Estimates, from a fitted model

Columns: ML-estimated energy of formation [eV/atom]; ML-estimated polycrystalline bulk modulus [GPa]
PIOBr8 = -0.34, 9.0
CuSiI$_8$O$_4$F$_6$ = -1.13, 20.8
cubic OsZn (Pm$\bar{3}$m, cubic) = 0.04, 222
VRe$_2$ = -0.14, 322
CeGeO$_4$ = -2.84, 171
BaCrS$_4$ = -1.20, 32.9
Ba$_2$TaN$_3$ = -1.28, 68
Mn4In3 = -0.02, 73
Sn$_3$I$_2$Br$_4$ = -0.73, 18.7
K$_3$Ca$_5$V$_3$Ge$_4$O$_{22}$ = -2.62, 70
Nd$_4$CdOs = -0.25, 57
NdYO$_3$ = -3.84, 149
Ta22Ru = -0.05, 204
Fe4Pd5 = -0.12, 178
Y$_5$Rh$_3$ = -0.71, 78
cubic RuMn$_2$ (Fd$\bar{3}$m, cubic) = -0.11, 169
NaTlO = -1.06, 27.6
FeAg2SnSe4 (I-42m) = -0.31, 48.5
RbHgBr$_3$ = -1.19, 19.2
PPd2 = -0.52, 151
CeGd$_2$LuAl$_2$O$_9$ = -3.74, 161
NbN$_{0.9506}$Sb$_{0.0294}$ = -1.11, 287
CoCa$_2$ = -0.01, 26.7
orthorhombic BiRu (Pnma, orthorhombic) = 0.17, 113